# Neural-network predictions for materials that may not exist (not simulated directly)

Compound; Space group; Case; Functional; Result
Li2CdSnBr6; R3, no. 146; -; ML-r2SCAN+SOC; energy separation of the spin-split valence bands 20.86 meV
Hf(NO3)4; P2_1/c, no. 14; -; ML-r2SCAN+rVV10; energy separation between the two highest valence bands 0.000 eV
Ac2SeO6; Fm-3m; -; ML-r2SCAN shifted to the HSE06 gap; estimated onset energy in excess of the band gap E_g 0.679 eV
CrTaO4F3; Cc, no. 9; -; ML-r2SCAN shifted to the HSE06 gap; estimated onset energy in excess of the band gap E_g 0.111 eV
K2CdBr4; R-3, no. 148; -; ML-r2SCAN+rVV10; conduction-band density-of-states effective mass 0.45 m_0
La3Au2S2; C2/m; -; ML-r2SCAN meta-GGA; estimated E_gap with SO coupling 0.00 eV
Ba2CdCl6; P21/c; -; ML-r2SCAN+rVV10 shifted to the HSE06 gap; ideal solar cell efficiency for a 0.5 μm thick absorber with direct absorption only 0.0 %
InSe(0001) (P-6m2)/RuAl2(111) (Fddd) junction; -; -; ML-r2SCAN+rVV10 with HSE06 band edges; CBM of the film relative to the substrate -0.75 eV
La2Zr2S7; Fd-3m, no. 227; -; ML-r2SCAN meta-GGA; total IR intensity 10497 km/mol
Ac10Ta3O24; C2; neutral O vacancy; ML-r2SCAN meta-GGA; change in total supercell magnetisation on introducing a vacancy -0.138 Bohr magnetons
TaAlRe; I4mm, no. 107; -; ML-r2SCAN meta-GGA; imaginary part of the dielectric function at 633 nm 16.8
Ni2CaN; R3m, no. 160; -; ML-r2SCAN+rVV10; spin polarization P of the electric current 2 %
SrRhZn3; P4/nmm, no. 129; -; ML-r2SCAN meta-GGA; negative of the ratio of the real to the imaginary part of the permittivity at 633 nm 0.32
MgBeSi2P4; I-4, no. 82; (110) slab; ML-r2SCAN meta-GGA; energy of occupied surface states above the valence band maximum 0.262 eV
Sc8SiSe3S4; R-3m, no. 166; -; ML-r2SCAN meta-GGA; longitudinal sound velocity v_L 6.44 km s⁻¹
La12Ag4IrRh4; Fm-3m, no. 225; -; ML-r2SCAN meta-GGA; absolute DOS spin polarization at E_F 7.6 %